A fitted model's guesses for known or invented materials:

a-As25S52Se23 was studied in an ML model of a learned potential, where its density (d) equals 3.11 g cm⁻³.